# Predictions of a model fitted to DFT for materials that may not exist (not calculations)

| Formula | Space group | System | Method | Remark | Result |
|---|---|---|---|---|---|
| glassy As19Te43Se38 (at.%) | - | - | ML-r2SCAN+rVV10 | a learned potential made the glass | Young's modulus of elasticity 16.7 GPa |
| rhombohedral BaCN2 | R-3m, rhombohedral | N(i) defect | ML-r2SCAN with HSE06 band edges | further charges may be stable | acceptor ionization energy (0/−) 2.04 eV |
| hexagonal Ti6Sn2Se | P-62m, hexagonal | - | ML-DFT (r2SCAN) | - | unscreened plasma frequency 1.88 eV |
| glassy ZnO–Ga2O3–Al2O3–SnO2 (43.1 mol% ZnO, 17 mol% Ga2O3, 13.7 mol% Al2O3, 26.1 mol% SnO2) | - | - | ML-r2SCAN+rVV10 | a learned potential made the glass | Young's modulus of elasticity 117 GPa |
| tetragonal Gd2GeWO8 | I-4, tetragonal | - | ML-DFT (r2SCAN) | - | estimated E_gap 3.49 eV |
| triclinic ScTa7V4Se8S16 | P1, triclinic | - | ML-hybrid DFT (HSE06) | - | estimated E_gap 0.08 eV |
| triclinic GaPt2 | P-1, triclinic | - | ML-DFT (r2SCAN) | - | E_form -0.52 eV atom⁻¹ |
| tetragonal Zr2Ni (101) on a thortveitite-type Lu2Si2O7 (110) substrate | - | - | ML-r2SCAN+rVV10 with HSE06 band edges | this method failed a lab check | electron injection barrier 1.59 eV |
| glassy Ga7Ge20As6Te27Se40 (at.%) | - | - | ML-hybrid DFT (HSE06) | a learned potential made the glass | estimated bandgap energy with band tails omitted 1.71 eV |
| monoclinic HgBe7Te8 | Pm, monoclinic | (110) slab | an ML model of the study of adsorption in HSE06+D4 (starting from r2SCAN's structures) | - | S adsorption energy (HSE06+D4) -0.07 eV |
| amorphous Ge40Te44S16 | - | - | ML-DFT (r2SCAN) | a learned potential made the glass | static relative permittivity εr 22.2 |
| hexagonal CoCrO4 | P622, hexagonal | (0001) slab, from the bulk band edges | ML-r2SCAN+U | - | ionisation energy 7.93 eV |
| glassy Si13Sb25Te39Se23 (at.%) | - | - | ML-r2SCAN+rVV10 | a learned potential made the glass | density ρ 4.95 g/cc |
| P6/mmm ZrB2(10-11) on P4/nmm PbClF(001) | - | - | ML-r2SCAN+rVV10 with HSE06 band edges | this method failed a lab check | electron injection barrier 0.76 eV |
| monolayer MoSi2N4/Pt (110) | - | - | ML-r2SCAN+rVV10 with HSE06 band edges | this method failed a lab check | electron injection barrier 0.45 eV |
| cubic SrCa3Mg4Zn2Cu3 | F-43m, cubic | - | ML-DFT (r2SCAN) | - | E_form -0.08 eV atom⁻¹ |
| tetragonal Ca7MgZn2 | I4/mmm, tetragonal | - | ML-DFT (r2SCAN) | without LO-TO splitting | highest Γ-point phonon frequency 210 1/cm |
| β-AlGaO3/β-In0.25Ga1.75O3 heterostructure, strained to β-In0.25Ga1.75O3 (010) | - | - | an ML model of a dielectric-dependent hybrid + spin-orbit coupling | this method failed a lab check | CBM of β-In0.25Ga1.75O3 relative to β-AlGaO3 -1.21 eV |
| monolayer ZrNCl on 1T-TaSe2 | - | - | ML-r2SCAN+rVV10 | - | ideal work of separation (unrelaxed) 0.24 J m⁻² |
| R-3m KSmS2(10-14) on F-43m GaAs(111)B | - | - | ML-r2SCAN+rVV10 | this method failed a lab check | work of separation 0.85 J m⁻² |
| orthorhombic Lu2AsN3 | Cmc21, orthorhombic | - | ML-DFT (r2SCAN) | - | ε(0) 16.8 |
| tetragonal Zr2MnGa | P4/mmm, tetragonal | - | ML-DFT (r2SCAN) | - | unscreened plasma frequency 3.14 eV |
| Ag (001)/BeO (10−10) | - | - | ML-r2SCAN+rVV10 with HSE06 band edges | - | electron injection barrier 5.08 eV |
| amorphous Si88Sr12 oxide | - | - | ML-r2SCAN+rVV10 | a learned potential made the glass | per-atom formation energy -3.02 eV atom⁻¹ |
| Nb3Ga/BeTe (001) Schottky contact | - | - | ML-DFT (r2SCAN) | - | γ_int 0.79 J m⁻² |
| orthorhombic LaYHf2O7 | Imma, orthorhombic | neutral V(Y) defect, Y-rich | ML-DFT (r2SCAN) | - | formation energy E_f 13.35 eV |
| BaMgZnGa | R3m | - | ML-DFT (r2SCAN) | - | unscreened plasma frequency 3.63 eV |
| GaN covered by a-LuNbO4 | - | - | ML-r2SCAN with hybrid band edges | a learned potential made the glass; this method failed a lab check | conduction band discontinuity (barrier for electrons) 1.07 eV |
| orthorhombic YRu2AlS | Cmcm, orthorhombic | - | ML-DFT (PBEsol) | - | E_form -0.81 eV atom⁻¹ |
| tetragonal La14ScAl | P4/mmm, tetragonal | - | ML-DFT (r2SCAN) | - | unscreened plasma frequency 2.73 eV |
| monoclinic PtSiO4 | P21/c, monoclinic | - | ML-r2SCAN+U | - | average electron effective mass 0.94 m_e |
| orthorhombic ZnGa2S4 | Imma, orthorhombic | temperature: 300 | ML-r2SCAN+rVV10 | - | isotropic average of the lattice thermal conductivity tensor at 300 K without isotopic disorder (phonon Boltzmann equation, r2SCAN meta-GGA) 6.2 W/mK |